Estimated by a model fitted to DFT

Within estimated r²SCAN+rVV10, I4/mcm CoSn2(101) on P63/mmc Sr(10-11) is found to have a work of separation of 1.63 J/m^2.

Within estimated r²SCAN+rVV10, P-3m1 SnS2(0001) deposited on I-42d AgGaS2(110) is found to have a work of separation of 0.2 J/m^2.

Within estimated r²SCAN+rVV10, R-3m MoB2(01-12) deposited on Fd-3m Bi2Ru2O7(111) is found to have a work of separation of 2.82 J/m^2.

Within estimated r²SCAN+rVV10, Fm-3m RbCl(100) deposited on Pmn2_1 Ag3PS4(100) is found to have a work of separation of 0.37 J/m^2.

C2/m Nb2Se(100) deposited on P2_13 OsSi(110) was studied in estimated r²SCAN+rVV10 (remark: this method failed a lab check: work of separation), where its work of separation equals 2.49 J/m^2.

Within estimated r²SCAN+rVV10, P6_3/mmc Ti3AlC2(0001) deposited on C2/m As2Te3(100) (remark: this method failed a lab check: work of separation) is found to have a work of separation of 3.16 J/m^2.

Within estimated r²SCAN+rVV10, Sb(0001) on Sc-ended ScB2(0001) (aluminium diboride structure) (remark: this method has passed no lab check, and failed one on pairs that react) is found to have a work of separation of 1.6 J/m^2.

Pnma SrNbO3(010) deposited on Pm-3m BaZrO3(110) was studied in estimated r²SCAN+rVV10 (remark: this method failed a lab check: work of separation), where its work of separation equals 1.69 J/m^2.

P6_3/mmc Zr(0001) deposited on Pm-3m KHgF3(100) was studied in estimated r²SCAN+rVV10 (remark: this method failed a lab check: work of separation), where its work of separation equals 5.5 J/m^2.

Within estimated r²SCAN+rVV10, P21/m Nb2Se3(10-1) on Fm-3m CaO(100) (remark: this method failed a lab check: work of separation) is found to have a work of separation of 0.55 J/m^2.

Within estimated r²SCAN+rVV10, Cmcm TlI(001) deposited on P-3m1 SnS2(0001) is found to have a work of separation of 0.25 J/m^2.

Within estimated r²SCAN+rVV10, Fm-3m TbTe(100) deposited on I4/m Ti4O5(100) is found to have a work of separation of 1.57 J/m^2.